Estimates, from a fitted model

# ML-estimated volume per atom [Å³/atom]; ML-estimated thermal conductivity [W m⁻¹ K⁻¹]
WCeNa2O6 13.5 2.3
Cs2VAgSe4 34 0.56
Pb6YClO7 20 1.2
CaH5C7ClO5 11.1 2.3
Na2PtF6 (sodium hexafluoroplatinate) 13.0 1.8
Cd4Tb 23 30
Tb3Li14K2Cl14 21 2.4
ZnB4H8C2S2I2 15.3 2.1